Task: estimate the ML-r2SCAN result for Th(AsO₄)F (C2/m, no. 12) (remark: without LO-TO splitting).
Answer: highest Γ-point phonon frequency 940 cm^-1

Task: estimate the ML-r2SCAN result for BaAuSeF (Cmme, no. 67) (remark: without LO-TO splitting).
Answer: highest Γ-point phonon frequency 267 cm^-1

Task: estimate the ML-HSEsol result for MgHgO₂ (R-3m, no. 166) (remark: without LO-TO splitting).
Answer: highest Γ-point phonon frequency 711 cm^-1

Q: What does ML-r²SCAN+U give for PdCoGeO₄ (P4₁22, no. 91) (remark: without LO-TO splitting)?
A: The highest Γ-point phonon frequency is 721 cm^-1.

Q: What does ML-r²SCAN+U give for ScCrUO6 (P-31c) (remark: without LO-TO splitting)?
A: The highest Γ-point phonon frequency is 734 cm^-1.

Q: What does ML-r²SCAN+rVV10 give for CsK₂AcI₆ (R3, no. 146) (remark: without LO-TO splitting)?
A: The highest Γ-point phonon frequency is 141 cm^-1.

Q: What does ML-r²SCAN+rVV10 give for Ca₅SnS₆ (C2/m, no. 12) (remark: without LO-TO splitting)?
A: The highest Γ-point phonon frequency is 279 cm^-1.

Q: What does ML-r2SCAN give for Sr3LaRhO6 (R-3c) (remark: without LO-TO splitting)?
A: The highest Γ-point phonon frequency is 558 cm^-1.

Task: estimate the ML-r2SCAN result for SrBi₃MgAlO₈ (P2₁/c, no. 14) (remark: without LO-TO splitting).
Answer: highest Γ-point phonon frequency 738 cm^-1

Task: estimate the ML-r²SCAN+U result for CoSGe4O12 (C2/c) (remark: without LO-TO splitting).
Answer: highest Γ-point phonon frequency 1044 cm^-1

Task: estimate the ML-r2SCAN result for Y₆NiSi₂S₁₄ (C2/m, no. 12) (remark: without LO-TO splitting).
Answer: highest Γ-point phonon frequency 578 cm^-1

Task: estimate the ML-r2SCAN result for Ca3Sc3Ir2C6O6 (P21/m) (remark: without LO-TO splitting).
Answer: highest Γ-point phonon frequency 1594 cm^-1

Q: What does ML-r2SCAN give for Zn3NiS4 (P2/c) (remark: without LO-TO splitting)?
A: The highest Γ-point phonon frequency is 343 cm^-1.

Task: estimate the ML-r²SCAN+U result for NaTmNiWO₆ (P2₁, no. 4) (remark: without LO-TO splitting).
Answer: highest Γ-point phonon frequency 856 cm^-1

Task: estimate the ML-r2SCAN result for MnHfN2 (Pnma) (remark: without LO-TO splitting).
Answer: highest Γ-point phonon frequency 696 cm^-1

Q: What does ML-r2SCAN give for NaMgSn5HgP7 (R-3m) (remark: without LO-TO splitting)?
A: The highest Γ-point phonon frequency is 335 cm^-1.

Q: What does ML-r2SCAN give for C16H11NO (P-1) (remark: without LO-TO splitting)?
A: The highest Γ-point phonon frequency is 3227 cm^-1.

Task: estimate the ML-r²SCAN+rVV10 result for K2Hg3S4 (Ibam) (remark: without LO-TO splitting).
Answer: highest Γ-point phonon frequency 351 cm^-1

Q: What does ML-r²SCANh give for Sr₂YWO₆ (P2₁/c, no. 14) (remark: without LO-TO splitting)?
A: The highest Γ-point phonon frequency is 806 cm^-1.

Task: estimate the ML-r2SCAN result for GeC (R3m, no. 160) (remark: without LO-TO splitting).
Answer: highest Γ-point phonon frequency 821 cm^-1

Q: What does ML-r2SCAN give for CoAl₂Se₄ (Pna2₁, no. 33) (remark: without LO-TO splitting)?
A: The highest Γ-point phonon frequency is 396 cm^-1.

Task: estimate the ML-r2SCAN result for TbGdO₃ (R3c, no. 161) (remark: without LO-TO splitting).
Answer: highest Γ-point phonon frequency 589 cm^-1

Task: estimate the ML-r2SCAN result for LiBO₂ (R-3c, no. 167) (remark: without LO-TO splitting).
Answer: highest Γ-point phonon frequency 1498 cm^-1

Q: What does ML-r²SCAN+rVV10 give for Ta₂NbAg₉Se₆S₆ (P-1, no. 2) (remark: without LO-TO splitting)?
A: The highest Γ-point phonon frequency is 408 cm^-1.

Q: What does ML-r²SCAN+rVV10 give for Sr₂CaAs₂ (Cmc2₁, no. 36) (remark: without LO-TO splitting)?
A: The highest Γ-point phonon frequency is 245 cm^-1.

Q: What does ML-r²SCAN+rVV10 give for YBiSe3 (Fddd) (remark: without LO-TO splitting)?
A: The highest Γ-point phonon frequency is 204 cm^-1.

Task: estimate the ML-r2SCAN result for Ba3NdCrTe2O5 (P2/m) (remark: without LO-TO splitting).
Answer: highest Γ-point phonon frequency 681 cm^-1

Task: estimate the ML-r2SCAN result for Sb₂Ti₂O₉ (Fdd2, no. 43) (remark: without LO-TO splitting).
Answer: highest Γ-point phonon frequency 866 cm^-1

Task: estimate the ML-r2SCAN result for Ca₇Zn₃ (P6₃mc, no. 186) (remark: without LO-TO splitting).
Answer: highest Γ-point phonon frequency 186 cm^-1

Task: estimate the ML-r2SCAN result for BaAl4O7 (C2/c) (remark: without LO-TO splitting).
Answer: highest Γ-point phonon frequency 953 cm^-1

Task: estimate the ML-r²SCANh result for SrTi₃Nb₄O₁₇ (Cmc2₁, no. 36) (remark: without LO-TO splitting).
Answer: highest Γ-point phonon frequency 950 cm^-1

Task: estimate the ML-r2SCAN result for Ca₅B₄WO₁₄ (P4/mnc, no. 128) (remark: without LO-TO splitting).
Answer: highest Γ-point phonon frequency 1402 cm^-1